Estimated by a model fitted to DFT

rutile TiO2 in P42/mnm, F on O's site next to interstitial Cl; ML-predicted HSE06 hybrid DFT; Eb (F(O)^{+} + Cl(i)^{+} -> (F(O)–Cl(i))^{2+}, isolated defects minus complex): 0.07 eV